{"formula": "tetragonal Ti4MnN5", "sg": "I4/m", "xc": "ML-DFT-r2SCAN", "remark": "probably metallic, and in good metals electrons carry most of the heat", "minimum phonon thermal conductivity [W m⁻¹ K⁻¹]": 2.60}